These calculated values have been blurred a little, so none is exact

With approximate HSE06, we obtain for O-site Cl with an adjacent O vacancy, q = +3 in La2O3 (space group P-3m1) (hexagonal) (remark: The guest and the vacancy have formal charges of one sign, so they may repel, and be kept together only by the definition; In r2SCAN a form with the empty site further from the guest, or the host further rearranged, lies up to 0.2 eV below the lowest compact form) a migration barrier (within the (0 0 1) plane) of 0.73 eV.

Calculations on migration of interstitial H in TiN (space group Fm-3m) (rock-salt) with approximate r2SCAN yield a diffusion barrier (in all three dimensions) of 0.41 eV.

Calculations on Zr substituting Al and migrating via a Al vacancy carrying total charge -2 in α-Al2O3 with approximate r2SCAN yield a migration enthalpy (in all three dimensions) of 2.43 eV.

Calculations on N interstitial, q = -3 in HfO2 (monoclinic) with approximate HSE06 (remark: The r2SCAN search in 96 sites also met a path whose top is at only about 1.3 eV) yield a diffusion barrier (within the (1 0 0) plane) of 2.54 eV.